crystal & symmetry & system & method & remark & result \\
\hline
AlS$_6$Y$_3$ & Cmc2$_1$ & $\mathrm{S_{i}}$ migration, path: the easiest & ML-HSE06 on a learned potential's paths & - & diffusion barrier 0.56 eV \\
Nb2SeS2 & C2221 & - & ML-r2SCAN+rVV10 & - & B$_0$ 87 GPa \\
Cd$_{0.5}$Mg$_{0.5}$Te/MgTe heterostructure, (001) orientation, at the in-plane lattice constant of Zn$_{0.375}$Cd$_{0.625}$Te & - & - & ML-HSE06 + spin-orbit coupling & this method failed a lab check & conduction band offset (MgTe relative to Cd$_{0.5}$Mg$_{0.5}$Te) 0.55 eV \\
ML BiOI contacted by Td-WTe$_2$ & - & - & ML-r2SCAN+rVV10 & - & unrelaxed work of separation W$_{sep}$ 0.21 J m⁻² \\
ML PdS$_2$ contacted by Sc(0001) & - & - & ML-r2SCAN+rVV10 with HSE06 band edges & this method failed a lab check & Φ$_{Bn}$ 1.25 eV \\
CoF$_2$(100)/RbI(100) & - & - & ML-r2SCAN+rVV10 & this method failed a lab check & work of interfacial separation 0.40 J m⁻² \\
CH$_4$LiN$_3$ & Fmm2 & - & ML-r2SCAN and r2SCAN+rVV10 & - & clamped-ion dielectric permittivity ε(∞) 2.72 \\
CdSe(10-10) contacted by Zr & - & - & ML-DFT (r2SCAN) & - & interfacial energy per unit area (γ$_{int}$) -0.98 J m⁻² \\
NaCdAsO4 & Pnma & - & ML-DFT (r2SCAN) & - & estimated E$_g$ 2.96 eV \\
BaRaNi2P4O14 & P-3 & neutral P vacancy, P-rich & ML-r2SCAN+U & - & ΔE$_f$ 12.23 eV \\
AlCa$_2$NdO$_5$ & Cmc2$_1$ & - & ML-DFT (r2SCAN) & - & total (electronic + ionic) dielectric constant 17.2 \\
Al$_2$CaMnO$_6$ & P1 & - & ML-r2SCAN+U & - & B$_0$ 181 GPa \\
Ga$_3$Ge$_4$Ir$_3$(111) surface & Im-3m & - & ML-DFT (r2SCAN) & - & surface energy γ 1.15 J m⁻² \\
amorphous Ge27Si12S33Te28 & - & - & ML-r2SCAN+rVV10 & a learned potential made the glass & Young's modulus (Y) 20.3 GPa \\
Nb$_5$Se$_8$ & R3m & - & ML-r2SCAN+rVV10 & - & estimated E$_g$ 0.00 eV \\
Se & P3$_1$21 & Bi substitutional, growth conditions most conducive to defect formation & ML-r2SCAN+rVV10 with HSE06 band edges & further charges may be stable & defect formation energy with E$_F$ halfway between the VBM and CBM 1.11 eV \\
Rb$_2$SnZn & Cmcm & temp. 300 K & ML-DFT (r2SCAN) & - & lattice contribution to thermal conductivity in the isotopically pure limit 0.67 W/(m K) \\
ML HfSe$_2$ contacted by MoSi$_2$(110) & - & - & ML-r2SCAN+rVV10 with HSE06 band edges & this method failed a lab check & Φ$_{Bn}$ 0.22 eV \\
monolayer α-In2Se3 (octahedral In down) on NiSi2(111) & - & - & ML-r2SCAN+rVV10 with HSE06 band edges & this method failed a lab check & Φ$_{Bn}$ -0.44 eV \\
Cu$_2$MgZr(110) surface & Fm-3m & - & ML-DFT (r2SCAN) & - & surface energy γ 1.68 J m⁻² \\
Al$_{13}$Au$_9$Cu$_{21}$Pt & Cmmm & - & ML-DFT (r2SCAN) & - & estimated E$_g$ 0.00 eV \\
AlSb(001) contacted by TaV$_2$ & - & - & ML-DFT (r2SCAN) & - & interfacial energy per unit area (γ$_{int}$) 0.68 J m⁻² \\
B$_3$Be$_2$LaO$_8$ & Cc & - & ML-r2SCAN+rVV10 & - & estimated E$_g$ 5.30 eV \\
Co$_8$Mg$_2$O$_{22}$ScV$_3$ & P4/nmm & neutral Co-site vacancy, cobalt-rich environment & ML-DFT (r2SCAN) & - & ΔE$_f$ 3.09 eV \\